ML estimates (not simulated directly)

[ML-r2SCAN+rVV10] LaCaSbTe in R3m, #160: Young's modulus = 71 GPa